# Estimates from a network trained on simulations for real and hypothetical materials

orthorhombic SrLiOF (Pnma, no. 62) / ML-HSE06 / electronic permittivity 2.7